Predictions of a model fitted to DFT for possibly hypothetical materials (not simulated directly)

- Ca₂SrSe₃ [Immm, No. 71], (110)-oriented surface: ML-r2SCAN+rVV10 valence band maximum below the vacuum level 4.8 eV
- ErCsS₂ [R3̄m, No. 166], (213̄1)-oriented surface: ML-r2SCAN+rVV10 (remark: 4f levels left out) valence band maximum below the vacuum level 4.2 eV
- UNbRbN₄ [R3̄m, No. 166], (0001)-oriented surface: ML-r2SCAN+rVV10 valence band maximum below the vacuum level 2.4 eV
- Ba3LuSbTeS3 [P-3], (10-10) surface: ML-r2SCAN+rVV10 valence band maximum below the vacuum level 3.1 eV